Neural-network predictions for real and hypothetical materials (not first-principles results):

We ran ML-r²SCAN+rVV10 with HSE06 band edges on P63/mmc K3P(0001) on Pbcn CaNb2O6(100) and found that its valence band offset ΔEv (positive if lower in the substrate) is 3.7 eV.